Calculated results with some random noise added

rutile germania, indium hopping between interstitial positions, charge state +3
functional: approximate r2SCAN meta-GGA
remark: In r2SCAN a form with the displaced host atom further from the guest, or the host further rearranged, lies up to 0.5 eV below the lowest compact form
migration energy (E_m) parallel to [0 0 1]: 1 eV

zinc-blende gallium phosphide, vacancy-assisted diffusion of substitutional selenium on phosphorus sites, charge state +2
functional: approximate r2SCAN meta-GGA
remark: The guest and the vacancy have formal charges of one sign, so they may repel, and be kept together only by the definition; The lowest form's or the saddle's largest moves, in the smaller cell and then in HSE06, add up to over 0.8 Å, so HSE06's value is less sure
barrier to long-range migration in three dimensions: 2.67 eV